| Formula | Space group | Method | Reflectance at 633 nm [%] |
|---|---|---|---|
| AuZnP | P4/nmm | ML-DFT (r2SCAN) | 43.5 |
| Ga₅Ag | Cmmm | ML-DFT (r2SCAN) | 89.0 |
| Au₃Ba₂Ge | Imm2 | ML-DFT (r2SCAN) | 49.1 |
| GaTl₂Zr₁₀C₁₀ | R-3m | ML-DFT (r2SCAN) | 45.8 |
| AgSnGeS4 | Imma | ML-DFT (r2SCAN) | 26.0 |
| Ga₄Sc₂Ba | Immm | ML-DFT (r2SCAN) | 48.6 |
| Ag₃InLa₂ | P4/mmm | ML-DFT (r2SCAN) | 59.5 |
| Sr₅Si₂As₆ | Pbam | ML-r²SCAN+rVV10 | 32.6 |
| Au₅Ra | F-43m | ML-DFT (r2SCAN) | 54.9 |
| Rh₃HfY₂Ge₃ | Amm2 | ML-DFT (r2SCAN) | 46.0 |
| Y₄SiBIr₁₂ | Fm-3m | ML-DFT (r2SCAN) | 54.5 |
| Er7Tl21CuPd5 | P1 | ML-DFT (r2SCAN) | 67.4 |
| MnInPdB₃ | P2₁/m | ML-r²SCAN+rVV10 | 54.0 |
| MgB2 | P63/mmc | ML-DFT (r2SCAN) | 63.5 |
| Al₅Co₂ | P6₃/mmc | ML-DFT (r2SCAN) | 52.0 |
| Al₃CuRh₄ | Pmmm | ML-DFT (r2SCAN) | 54.0 |
| Ta4GeN2 | Cmcm | ML-DFT (r2SCAN) | 59.8 |
| Au₃Mg₂Sb | P4/mmm | ML-DFT (r2SCAN) | 76.5 |
| Fe₂MoLa | Pmc2₁ | ML-DFT (r2SCAN) | 59.6 |
| Ga₃Sr₃Ge₂ | Cmcm | ML-DFT (r2SCAN) | 45.7 |
| VWMn2 | P4/mmm | ML-DFT (r2SCAN) | 52.6 |
| La₈Ge₃Se₄S | R-3m | ML-r²SCAN+rVV10 | 29.7 |
| ZnPtGe | P4/nmm | ML-DFT (r2SCAN) | 65.2 |
| Al₄In₂Y₃ | C2/m | ML-DFT (r2SCAN) | 52.2 |